Estimated by a model fitted to DFT

formula	system	theory	binding energy (positive if they attract) (P_O(+3) + N_i(+1) → P_O–N_i(+4)) [eV]
m-hafnium oxide	defect pair of interstitial nitrogen and phosphorus replacing oxygen (N_i–P_O)	estimated HSE06	2.66